Surrogate-model predictions for known or invented materials (not simulated directly)

Compound; Space group; Method; Bulk modulus under hydrostatic loading [GPa]
Si12H24Ca2CoP6O24; P-1; ML-r2SCAN+U+rVV10; 24
YCoCuGe2; I-4m2; ML-r2SCAN; 116
Bi6PdSn2; P-62m; ML-r2SCAN; 51
Sc4NiRu3; P4/nmm; ML-r2SCAN; 141
Ba10CaAlPt2; P4/nmm, tetragonal; ML-r2SCAN; 14
Hg4ScF7; C2/m, monoclinic; ML-r2SCAN; 41
Pd4Sn3Ba; Pmm2, orthorhombic; ML-r2SCAN; 81
Sr4CoNi2Te3Pt; Pmm2, orthorhombic; ML-r2SCAN; 51